Estimated by a model fitted to DFT

| crystal | case | method | remark | transition level ε(−2/−3) measured from the VBM [eV] |
|---|---|---|---|---|
| AlAs | V_Al–V_Al center | surrogate HSE06 hybrid DFT | shallow levels aren't counted | 1.59 |